# Values estimated by a neural network

Formula & Symmetry & Theory & Remark & Result \\
\hline
melt-quenched amorphous ZrHfOxNy (Zr:Hf = 56:44, O:N = 75:25) & - & ML-r2SCAN+rVV10 & a learned potential made the glass & Young's modulus 153 GPa \\
monoclinic V2HgTeO8 & P21/c, #14 & ML-r2SCAN & - & electronic permittivity 4.52 \\
amorphous Zr71Zn29 oxide & - & ML-r2SCAN & a learned potential made the glass & static dielectric constant 22.0 \\
tetragonal Ga2AsP(112) [zincblende (110)] covered by cubic K2O(110) & - & ML-r2SCAN+rVV10 with HSE06 band edges & - & valence offset (film less substrate) -1.26 eV \\
monoclinic PbS5(10-2) & P21/m, #11 & an ML model of the study of adsorption in HSE06 (starting from r2SCAN's structures) & - & adsorption energy of CO by HSE06 -0.05 eV \\
CaCoMnO4 & P2/m & ML-HSE06 & - & estimated band gap 2.70 eV \\
monoclinic CuTi2O10P2 & P21/c, #14 & ML-HSE06 & - & electronic permittivity 3.53 \\
trigonal Sc3GeTe2 & P-3m1, #164 & ML-r2SCAN+rVV10 & - & plasma frequency 3.35 eV \\
Sr9Al5Ni3HCl & I4/m & ML-r2SCAN & - & plasma frequency 1.89 eV \\
melt-quenched amorphous As45Ge23S26Se6 & - & ML-HSE06 & a learned potential made the glass & estimated gap without tail states 1.90 eV \\
cubic MgAl2O4(110) covered by orthorhombic Sn2S3(001) & - & ML-r2SCAN+rVV10 with HSE06 band edges & - & valence offset (film less substrate) 2.83 eV \\
tetragonal WNa6N4(100) & P42/nmc, #137 & ML-r2SCAN & - & ionization potential 2.32 eV \\